| crystal | space group | case | method | remark | result |
|---|---|---|---|---|---|
| In₂Ca₂Te₅(0001) surface | P3̄m1 | - | ML-DFT (r2SCAN) | - | E_vac − E_VBM 5.15 eV |
| Co(0001) on Al-ended Ta2AlC(0001) (211 MAX structure) | - | - | ML-r²SCAN+rVV10 | this method failed a lab check | interfacial cleavage energy 4.13 J m-2 |
| amorphous zinc germanium silicon oxide (Zn₀.₆₅Ge₀.₂₃Si₀.₁₂O₁.₃₅) | - | - | ML-r²SCAN+rVV10 | a learned potential made the glass | elastic modulus (E) 82 GPa |
| Nb4CO5 | C2/m | (001) surface | ML-DFT (r2SCAN) | - | work function 5.06 eV |